Output of a DFT surrogate (not first-principles results)

Calculations on monoclinic (NO)(NbF₆) (Cc) with ML-r²SCAN+rVV10 yield a predicted energy band gap of 3.59 eV.
With ML-DFT-r2SCAN, we obtain for rhombohedral Pt₃TiNi₈ (R3m) a bare plasma frequency ωpl of 3.57 eV.